Machine-learning estimates, not calculations

Within ML-hybrid DFT (HSE06), F on N's site next to a vacancy of N in wurtzite GaN (P63mc) (remark: shallow levels aren't counted) is found to have a (+/0) charge transition level above the VBM of 2.98 eV.

As on O's site next to Y on Hf's site in HfO2 (Pca21) was studied in ML-estimated hybrid DFT (HSE06) (remark: shallow levels aren't counted), where its (4+/2+) charge transition level above the VBM equals 1.86 eV.